- Ti₂LaTl in P4/mmm: ML-DFT (r2SCAN) formation energy -0.07 eV per atom
- a-Ta₀.₈Ti₀.₂O₂.₀₆N₀.₂₃ deposited on SiGe: ML-r2SCAN with hybrid band edges (remark: a learned potential made the glass; this method failed a lab check) CBO (Ta₀.₈Ti₀.₂O₂.₀₆N₀.₂₃ − SiGe) 0.71 eV
- Bi₃MoO₆Cl₃ in P2₁/m: ML-DFT (r2SCAN) (remark: without LO-TO splitting) highest optical phonon frequency at Γ 852 cm⁻¹
- amorphous hafnium lanthanum scandium aluminum oxynitride (La/(Hf+La+Sc+Al) = 0.24, Sc/(Hf+La+Sc+Al) = 0.22, Al/(Hf+La+Sc+Al) = 0.2, N/(N+O) = 0.4): ML-r2SCAN+rVV10 (remark: a learned potential made the glass) energy of formation from the elements -2.81 eV per atom